Within ML-r2SCAN, Mg3RuIr3Si2 in #189 is found to have a ρλ of 17.5 ×10⁻¹⁶ Ω m². Within ML-r2SCAN, WNiP2 in #194 is found to have a ρλ of 22.4 ×10⁻¹⁶ Ω m². LaAu4Al4 in #137 was studied in ML-r2SCAN, where its ρλ equals 17.6 ×10⁻¹⁶ Ω m². Au3Sc2Sn in #71 was studied in ML-r2SCAN, where its ρλ equals 15.6 ×10⁻¹⁶ Ω m². PtNi3Sn2S8 in #44 was studied in ML-r2SCAN, where its ρλ equals 80 ×10⁻¹⁶ Ω m². Within ML-r²SCAN+rVV10, Sr4MgSiTe2Se in P4/nmm is found to have a ρλ of 405 ×10⁻¹⁶ Ω m². Sc5Y6Ga in Immm was studied in ML-r2SCAN, where its ρλ equals 35.7 ×10⁻¹⁶ Ω m². Sc2ZnNiIr2Pt2 in #21 was studied in ML-r2SCAN, where its ρλ equals 16.2 ×10⁻¹⁶ Ω m².